Surrogate-model predictions

Pm-3m ThTe(100) on Pnnm In4Se3(010) / surrogate r2SCAN+rVV10 (remark: this method failed a lab check: work of separation) / work of separation: 1.85 J/m²
P6/mmm AlB$_2$ (0001)/Pm$\bar{3}$m LaZn (100) interface / surrogate r2SCAN+rVV10 / work of separation: 3.32 J/m²
Fm$\bar{3}$m TbTe (100)/Cmc2$_1$ WP$_2$ (021) interface / surrogate r2SCAN+rVV10 / work of separation: 1.61 J/m²
F$\bar{4}$3m SiC (111)B/P$\bar{3}$m1 HfS$_2$ (0001) interface / surrogate r2SCAN+rVV10 / work of separation: 0.62 J/m²
Pn$\bar{3}$m SiC$_2$N$_4$ (110)/P$\bar{4}$m2 AlGaAs$_2$ (100) [zincblende (110)] interface / surrogate r2SCAN+rVV10 / work of separation: 0.9 J/m²
Cmcm NbB (010)/Pm$\bar{3}$m CsPbF$_3$ (110) interface / surrogate r2SCAN+rVV10 (remark: this method failed a lab check: work of separation) / work of separation: 1.17 J/m²
P2$_1$/m Ir$_4$Si$_5$ (001)/Pm$\bar{3}$m ThTe (110) interface / surrogate r2SCAN+rVV10 / work of separation: 2.3 J/m²
Pm$\bar{3}$m TbMg (110)/R$\bar{3}$m TlBiTe$_2$ (10$\bar{1}$4) interface / surrogate r2SCAN+rVV10 (remark: this method failed a lab check: work of separation) / work of separation: 1.74 J/m²
AgMg (110) coating on PbWO$_4$ (001) (scheelite type) / surrogate r2SCAN+rVV10 (remark: this method failed a lab check: a work of adhesion's change between two substrates) / work of separation: 0.88 J/m²
Fd$\bar{3}$m LuRh$_2$ (100)/Pm$\bar{3}$n Nb$_3$Au (100) interface / surrogate r2SCAN+rVV10 / work of separation: 5.11 J/m²
P$\bar{3}$m1 Co$_2$AlSi$_2$ (11$\bar{2}$0)/I$\bar{4}$2d AgGaTe$_2$ (101) interface / surrogate r2SCAN+rVV10 (remark: this method failed a lab check: work of separation) / work of separation: 1.27 J/m²
Fm$\bar{3}$m NiO (100)/Fd$\bar{3}$m ZnAl$_2$O$_4$ (100) interface / surrogate r2SCAN+rVV10 / work of separation: 1.34 J/m²
Cmcm NiB (111)/Pmmm KAuO$_2$ (001) interface / surrogate r2SCAN+rVV10 (remark: this method failed a lab check: work of separation) / work of separation: 0.45 J/m²
Fd$\bar{3}$m C (111)/Pnma YF$_3$ (010) interface / surrogate r2SCAN+rVV10 / work of separation: 0.27 J/m²
Fd$\bar{3}$m YIr$_2$ (100)/Pm$\bar{3}$m Ti$_3$InN (100) interface / surrogate r2SCAN+rVV10 / work of separation: 3.83 J/m²
Sc (0001) coating on Ni$_2$Si (210) (Co2Si type) / surrogate r2SCAN+rVV10 (remark: this method has passed no lab check, and failed one on pairs that react) / work of separation: 3.74 J/m²